Estimated by a model fitted to DFT

{"formula": "CuAu-I ordered InGaAs2", "sg": "P-4m2", "case": "carbon–tantalum complex (C(As)–Ta(In)), atomically ordered alloy", "xc": "ML-estimated HSE", "remark": "shallow levels aren't counted", "(+/0) donor level above the valence band [eV]": 0.59}
{"formula": "monoclinic zirconium(IV) oxide", "case": "carbon–chlorine complex (C(Zr)–Cl(O))", "xc": "ML-estimated HSE", "remark": "shallow levels aren't counted", "(3-/4-) transition level above the valence band [eV]": 5.09}
{"formula": "hafnon (hafnium(IV) silicate)", "case": "lanthanum–yttrium complex (La(Hf)–Y(Hf))", "xc": "ML-estimated HSE", "remark": "shallow levels aren't counted", "(-/2-) double acceptor level above the valence band [eV]": 0.83}
{"formula": "diamond cubic elemental silicon", "sg": "Fd-3m", "case": "arsenic–copper complex (As(Si)–Cu(i))", "xc": "estimated HSE", "remark": "shallow levels aren't counted", "(+/0) donor level above the valence band [eV]": 0.76}
{"formula": "hexagonal boron nitride", "case": "niobium–oxygen complex (Nb(B)–O(N))", "xc": "estimated HSE", "remark": "shallow levels aren't counted", "(0/-) acceptor level above the valence band [eV]": 3.97}
{"formula": "cubic diamond (carbon)", "case": "molybdenum–silicon complex (Mo(C)–Si(C))", "xc": "ML-estimated HSE", "remark": "shallow levels aren't counted", "(0/-) acceptor level above the valence band [eV]": 4.72}
{"formula": "hafnium zirconate", "sg": "Pc", "case": "silver–oxygen complex (Ag(Hf)–O(i)), atomically ordered alloy", "xc": "ML-estimated HSE", "remark": "shallow levels aren't counted", "(0/-) acceptor level above the valence band [eV]": 1.15}
{"formula": "beta-Si3N4", "sg": "P63/m", "case": "Ta on Si's site next to interstitial Be", "xc": "ML-estimated HSE", "remark": "shallow levels aren't counted", "(3+/+) transition level above the valence band [eV]": 2.25}
{"formula": "Si2N2O", "sg": "Cmc21", "case": "Ag on Si's site next to In on Si's site", "xc": "surrogate HSE", "remark": "shallow levels aren't counted", "(-/2-) double acceptor level above the valence band [eV]": 1.87}
{"formula": "monoclinic gallium sesquioxide", "case": "molybdenum–nitrogen complex (Mo(Ga)–N(O))", "xc": "ML-HSE", "remark": "shallow levels aren't counted", "(+/0) donor level above the valence band [eV]": 2.61}
{"formula": "wurtzite aluminium nitride", "case": "manganese–titanium complex (Mn(Al)–Ti(Al))", "xc": "ML-HSE", "remark": "shallow levels aren't counted", "(-/2-) double acceptor level above the valence band [eV]": 5.53}
{"formula": "magnesium monoxide", "sg": "Fm-3m", "case": "bromine–lanthanum complex (Br(O)–La(Mg))", "xc": "surrogate HSE", "remark": "shallow levels aren't counted", "(2+/0) transition level above the valence band [eV]": 5.77}